Estimates for ideal, clean interfaces

We ran surrogate r2SCAN+rVV10 on BaAg2(011) grown on PrB6(111) and found that its ideal work of separation is 1.07 J/m^2.
When Ba5Sb4(100) grown on CdTe(100) is calculated with surrogate r2SCAN+rVV10, the ideal work of separation is 1.36 J/m^2.
When MgTiO3(10-14) grown on RbO(001) is calculated with surrogate r2SCAN+rVV10, the ideal work of separation is 0.36 J/m^2.
We ran surrogate r2SCAN+rVV10 on SnS2(0001) grown on In4Sn3O12(01-1) and found that its ideal work of separation is 0.37 J/m^2.